Q: What does ML-r2SCAN give for CuNa₁₁Sr (space group C2/m)?
A: The intraband plasma frequency is 4.55 eV.

Q: What does ML-HSE06+SOC give for AlSb/GaAs on GaSb(001) (remark: this method failed a lab check)?
A: The VBO (AlSb relative to GaAs) is -0.16 eV.

Q: What does ML-r2SCAN+rVV10 give for Ba₁₂Bi₂Co₃Pd₂ (space group P2/m)?
A: The modulus of rigidity is 9.0 GPa.

Task: estimate the ML-r2SCAN+rVV10 result for Te₀.₅₄B₀.₂₅Al₀.₂₁O₁.₇₇ glass (remark: a learned potential made the glass).
Answer: density 4.45 g/cc

Q: What does ML-r2SCAN give for GaIrMnRu (space group F4̄3m)?
A: The formation energy is -0.43 eV per atom.

Task: estimate the ML-r2SCAN result for a (112̄2) slab of HfB₂ (hafnium diboride) (space group P6/mmm).
Answer: surface energy γ 3.30 J m-2

Q: What does ML-HSE06+SOC give for the HgZnTe (37.5% Hg)/CdSeTe (25% Te) heterojunction grown on CdS₀.₃₇₅Te₀.₆₂₅(110) (remark: this method failed a lab check)?
A: The CBO (CdSe₀.₇₅Te₀.₂₅ relative to Hg₀.₃₇₅Zn₀.₆₂₅Te) is -0.40 eV.

Q: What does ML-r2SCAN give for the neutral V_S defect in Al₂S₃ (dialuminum trisulfide) (space group Cc) (S-rich)?
A: The formation energy E_f is 2.81 eV.

Task: estimate the ML-r2SCAN result for Y3InSn3 (space group C2/m).
Answer: intraband plasma frequency 2.32 eV

Q: What does ML-r2SCAN with HSE06 band edges give for interstitial H in Ba5HfZr10N18 (space group R-3m) (remark: further charges may be stable)?
A: The transition level ε(+1/0) measured from the VBM is 1.42 eV.

Q: What does ML-HSE06 give for the P_Cd defect in Ag₄CdS₇Si₂ (space group Cc) (remark: further charges may be stable)?
A: The transition level ε(0/−1) measured from the VBM is 1.55 eV.

Q: What does ML-HSE06 give for a (0001) slab of MgSnN₂ (magnesium tin nitride) (space group P3m1) (from the bulk band edges)?
A: The IP is 4.74 eV.

Task: estimate the ML-r2SCAN with HSE06 band edges result for the F_O defect in Hf₃O₈Zr (space group P1̄) (remark: further charges may be stable).
Answer: transition level ε(+1/0) measured from the VBM 4.96 eV

Q: What does ML-r2SCAN and HSE06 give for Al₄Gd₂O₉ (space group P1̄)?
A: The static k value is 12.8.

Task: estimate the ML-r2SCAN+rVV10 result for γ-Ca₂GeO₄ (010) covered by cubic Ir (111) (remark: this method failed a lab check).
Answer: work per unit area to separate the interface into two free surfaces 1.21 J m-2

Q: What does ML-r2SCAN+rVV10 give for B₀.₇₂Bi₀.₂₈O₁.₅ glass (remark: a learned potential made the glass)?
A: The density is 4.74 g/cc.